Rough figures, taken from calculations and perturbed at random

- monoclinic HfO2, Mg on the Hf site paired with a Sc_Hf substitution: approximate HSE06 defect-pair binding energy for Mg_Hf(-2) + Sc_Hf(-1) → Mg_Hf–Sc_Hf(-3) -0.6 eV
- monoclinic ZrO2 (space group P21/c), La_Zr-Y_Zr pair: approximate HSE06 binding energy of the pair in charge state -2 -0.21 eV
- wurtzite AlN, 1NN complex of Hf on the Al sublattice with a single Ga atom replacing Al: approximate HSE06 association energy for Ga_Al(0) + Hf_Al(-1) → Ga_Al–Hf_Al(-1) 0.5 eV
- 4H-SiC, one Sc atom in place of a host Si atom paired with the C interstitial at nearest-neighbour distance: approximate HSE06 (remark: Sc_Si–C_i(+3) can rearrange into a lower defect; Sc_Si–C_i(+3) may not be converged) binding energy (positive if they attract) (Sc_Si(0) + C_i(+2) + h⁺ → Sc_Si–C_i(+3)) 1.3 eV
- wurtzite ZnO, Al_Zn substitutional defect next to substitutional Ga on the Zn site: approximate HSE06 pair binding energy for a Fermi level at the conduction band's bottom -0.96 eV
- zinc-blende GaAs, nearest-neighbor pair of a lithium atom at an interstitial site and a magnesium atom occupying a gallium site: approximate HSE06 binding energy (positive if they attract) (Fermi level at mid-gap) 0.4 eV
- α-quartz SiO2 (space group P3221), nearest-neighbor pair of interstitial sodium and carbon on the oxygen site: approximate HSE06 (remark: C_O–Na_i(+1) is lower with its parts further apart) binding energy (attraction positive) for C_O(0) + Na_i(+1) → C_O–Na_i(+1) -0.08 eV
- bixbyite In2O3, F_i-F_i complex: approximate HSE06 (remark: F_i–F_i(0) can rearrange into a lower defect; F_i–F_i can rearrange into a lower defect; F_i can rearrange into a lower defect) binding energy of the 0 complex 0.57 eV
- wurtzite GaN (space group P63mc), 1NN complex of one Si atom in place of a host Ga atom with substitutional Sn on the Ga site: approximate HSE06 binding energy (positive if they attract) (Si_Ga(+1) + Sn_Ga(+1) → Si_Ga–Sn_Ga(+2)) -0.21 eV
- zinc-blende BAs, vacancy of B next to interstitial H: approximate HSE06 binding energy (Fermi level at the conduction band's bottom) 1.51 eV
- HfZrO4 (space group Pc), Al_Hf-N_O complex, an ordered alloy: approximate HSE06 pair binding energy at total charge -2 -0.1 eV
- crystalline InGaZnO4, with Ga and Zn ordered in rows, empty O lattice site paired with a single Al atom replacing Ga at nearest-neighbour distance: approximate HSE06 reaction energy gain for Al_Ga(0) + v_O(+2) → Al_Ga–v_O(+2) -0.07 eV
- silicon, Zn on the Si sublattice immediately neighbouring the Pt_Si substitutional defect: approximate HSE06 binding energy for Pt_Si(0) + Zn_Si(-1) → Pt_Si–Zn_Si(-1) 0.95 eV
- h-BN (space group P63/mmc), Si occupying one B site as a nearest neighbour of a vacancy on the B sublattice: approximate HSE06 (remark: v_B can rearrange into a lower defect) fixed-charge binding energy for Si_B(0) + v_B(-2) → Si_B–v_B(-2) 2.75 eV
- α-Al2O3, substitutional Y on the Al sublattice beside substitutional Ti on the Al sublattice: approximate HSE06 complex binding energy, Ti_Al(-1) + Y_Al(0) + e⁻ → Ti_Al–Y_Al(-2) -0.17 eV
- β-Ga2O3 (space group C2/m), nearest-neighbor pair of a Ga atom at an interstitial site and Mg on the Ga site: approximate HSE06 E_B (neutral) 4.15 eV
- rhombohedral LaAlO3, Mg at a site normally held by Al in the first coordination shell of Mg on the Al sublattice: approximate HSE06 association energy for Mg_Al(-1) + Mg_Al(-1) → Mg_Al–Mg_Al(-2) -0.31 eV
- zinc-blende GaP, O on the P sublattice as a nearest neighbour of N substituting for P: approximate HSE06 association energy for N_P(0) + O_P(+1) → N_P–O_P(+1) 0.26 eV
- rutile SnO2, Ga substituting for Sn paired with Ta replacing a Sn atom: approximate HSE06 charge-neutral pair binding energy 2.3 eV
- Si2N2O (space group Cmc21), substitutional F on the O sublattice beside a F atom occupying an O site: approximate HSE06 (remark: the host may rearrange around F_O(0)) neutral-state association energy 1.72 eV
- bulk 2H-MoS2, W substituting for Mo and F at a site normally held by S on neighbouring sites: approximate HSE06 binding energy (positive if they attract) (between neutral defects) 0.02 eV
- β-Si3N4, O on N's site next to Si on N's site: approximate HSE06 (remark: some electrons of O_N–Si_N(-4) may be the host's own; O_N–Si_N(-4) may not be converged; the host may rearrange around O_N(-3); some electrons of O_N(-3) may be the host's own) energy lowering upon pairing, O_N(-3) + Si_N(-1) → O_N–Si_N(-4) -0.12 eV
- zinc-blende ZnS (space group F-43m), Na on Zn's site next to Na on Zn's site: approximate HSE06 complex binding energy, Na_Zn(-1) + Na_Zn(-1) → Na_Zn–Na_Zn(-2) -0.72 eV
- hafnon (HfSiO4), B_Si substitutional defect in the first coordination shell of a single P atom replacing Si: approximate HSE06 (remark: some electrons of B_Si–P_Si(-4) may be the host's own; B_Si–P_Si(-4) may not be converged; some electrons of P_Si(-5) may be the host's own; P_Si(-5) may not be converged) Fermi-level-dependent binding energy at the conduction band's bottom -1.43 eV